Properties predicted by machine learning for known or invented materials (not simulated directly)

Compound & Functional & Result \\
\hline
orthorhombic Rh$_2$O$_3$ (100)/hexagonal GaN (0001)A heterojunction & ML-r²SCAN+rVV10 with HSE06 band edges & valence band offset E$_v$(Rh$_2$O$_3$) − E$_v$(GaN) 0.48 eV \\
cubic CaS (100)/cubic CdS (100) heterojunction & ML-r²SCAN+rVV10 with HSE06 band edges & valence band offset E$_v$(CaS) − E$_v$(CdS) -0.21 eV \\
tetragonal MgH$_2$ (101)/trigonal Si$_3$N$_4$ (10-10) heterojunction & ML-r²SCAN+rVV10 with HSE06 band edges & valence band offset E$_v$(MgH$_2$) − E$_v$(Si$_3$N$_4$) -0.39 eV \\
rhombohedral YOF (0001)/hexagonal Ba$_4$Ta$_2$O$_9$ (0001) heterojunction & ML-r²SCAN+rVV10 with HSE06 band edges & valence band offset E$_v$(YOF) − E$_v$(Ba$_4$Ta$_2$O$_9$) -3.23 eV \\
tetragonal Ga$_2$AsP (100) [zincblende (110)]/triclinic Te$_3$SeO$_8$ (001) heterojunction & ML-r²SCAN+rVV10 with HSE06 band edges & valence band offset E$_v$(Ga$_2$AsP) − E$_v$(Te$_3$SeO$_8$) 2.41 eV \\
Fm-3m MgO(100) on I4/m Ba2CaWO6(112) & ML-r²SCAN+rVV10 with HSE06 band edges & valence band offset E$_v$(MgO) − E$_v$(Ba$_2$CaWO$_6$) 0.52 eV \\
cubic Ba$_2$MgWO$_6$ (100)/orthorhombic LaAsTe (001) heterojunction & ML-r²SCAN+rVV10 with HSE06 band edges & valence band offset E$_v$(Ba$_2$MgWO$_6$) − E$_v$(LaAsTe) -3.60 eV \\
α-Mg$_3$Sb$_2$ (10-11)/cubic InP (111)A heterojunction, fit 3 & ML-r²SCAN+rVV10 with HSE06 band edges & valence band offset E$_v$(Mg$_3$Sb$_2$) − E$_v$(InP) 0.72 eV \\
cubic AlAs (110)/orthorhombic LaInO$_3$ (001) heterojunction, fit 2 & ML-r²SCAN+rVV10 with HSE06 band edges & valence band offset E$_v$(AlAs) − E$_v$(LaInO$_3$) 2.35 eV \\
cubic Si (111)/orthorhombic Ag$_3$PS$_4$ (100) heterojunction, fit 3 & ML-r²SCAN+rVV10 with HSE06 band edges & valence band offset E$_v$(Si) − E$_v$(Ag$_3$PS$_4$) 0.92 eV \\
kesterite Cu$_2$ZnGeTe$_4$ (100)/cubic CdS (110) heterojunction & ML-r²SCAN+rVV10 with HSE06 band edges & valence band offset E$_v$(Cu$_2$ZnGeTe$_4$) − E$_v$(CdS) 1.70 eV \\
Fm-3m LiF(100) on I-42m Zr3GeO8(001) & ML-r²SCAN+rVV10 with HSE06 band edges & valence band offset E$_v$(LiF) − E$_v$(Zr$_3$GeO$_8$) -1.95 eV \\
P-6m2 GaSe(0001) on Pnma Ca3AsN(110) & ML-r²SCAN+rVV10 with HSE06 band edges & valence band offset E$_v$(GaSe) − E$_v$(Ca$_3$AsN) -1.51 eV \\
rhombohedral IrF$_3$ (10-14)/orthorhombic Ba$_2$PdF$_6$ (100) heterojunction & ML-r²SCAN+rVV10 with HSE06 band edges & valence band offset E$_v$(IrF$_3$) − E$_v$(Ba$_2$PdF$_6$) 1.55 eV \\
monoclinic HfSe$_3$ (001)/orthorhombic Au$_2$O$_3$ (010) heterojunction & ML-r²SCAN+rVV10 with HSE06 band edges & valence band offset E$_v$(HfSe$_3$) − E$_v$(Au$_2$O$_3$) 0.51 eV \\
hexagonal InN (10-10)/tetragonal ZnGeAs$_2$ (110) heterojunction & ML-r²SCAN+rVV10 with HSE06 band edges & valence band offset E$_v$(InN) − E$_v$(ZnGeAs$_2$) -1.09 eV \\